ML-r2SCAN+rVV10 with HSE06 band edges gives the TiN(100)/Ga7Te10(01-12) contact (remark: this method failed a lab check) an electron Schottky barrier of 0.80 eV. ML-r2SCAN+rVV10 with HSE06 band edges predicts that the PrB6(111)/AgAlSe2(110) contact (remark: this method failed a lab check; 4f levels left out) has an electron Schottky barrier of 0.72 eV. ML-r2SCAN+rVV10 with HSE06 band edges predicts that the NiSi(111)/CaHCl(001) contact (remark: this method failed a lab check) has an electron Schottky barrier of 1.93 eV. ML-r2SCAN+rVV10 with HSE06 band edges gives the CuAl2(110)/PbTe(100) contact (remark: this method failed a lab check) an electron Schottky barrier of -0.32 eV. ML-r2SCAN+rVV10 with HSE06 band edges gives the LaNi2(111)/MgO(100) contact (remark: this method failed a lab check) an electron Schottky barrier of 2.30 eV. ML-r2SCAN+rVV10 with HSE06 band edges gives the YMg(100)/MgGeP2(001) contact (remark: this method failed a lab check) an electron Schottky barrier of 0.73 eV. ML-r2SCAN+rVV10 with HSE06 band edges predicts that the TiIr3(111)/BP(110) contact (remark: this method failed a lab check) has an electron Schottky barrier of 1.23 eV. ML-r2SCAN+rVV10 with HSE06 band edges predicts that the Pd7Se4(100)/BAs(110) contact (remark: this method failed a lab check) has an electron Schottky barrier of 1.38 eV. ML-r2SCAN+rVV10 with HSE06 band edges predicts that the W2C(101)/Ag2BaS2(0001) contact (remark: this method failed a lab check) has an electron Schottky barrier of 0.04 eV. ML-r2SCAN+rVV10 with HSE06 band edges predicts that the HfB2(0001)/LaN(100) contact (remark: this method failed a lab check) has an electron Schottky barrier of -0.32 eV. ML-r2SCAN+rVV10 with HSE06 band edges gives the PtSi(011)/RbSmSe2(10-14) contact (remark: this method failed a lab check; 4f levels left out) an electron Schottky barrier of 0.87 eV. ML-r2SCAN+rVV10 with HSE06 band edges gives the NbAs(001)/In2Ge2O7(111) contact (remark: this method failed a lab check) an electron Schottky barrier of -0.09 eV. ML-r2SCAN+rVV10 with HSE06 band edges predicts that the TaO2(100)/NaF(100) contact, coincidence cell 2 (remark: this method failed a lab check) has an electron Schottky barrier of 2.82 eV. ML-r2SCAN+rVV10 with HSE06 band edges gives the TiGe2(001)/BP(100) contact (remark: this method failed a lab check) an electron Schottky barrier of 1.20 eV. ML-r2SCAN+rVV10 with HSE06 band edges gives the Fe(110)/Sb2Te3(0001) contact (remark: this method failed a lab check) an electron Schottky barrier of -0.22 eV. ML-r2SCAN+rVV10 with HSE06 band edges predicts that the ScB2(11-20)/CsS(010) contact (remark: this method failed a lab check) has an electron Schottky barrier of 1.55 eV.